tetragonal Rh5NiAs (P4/mmm)
functional: ML-DFT (r2SCAN)
interband imaginary permittivity ε″ at 0.75 eV: 86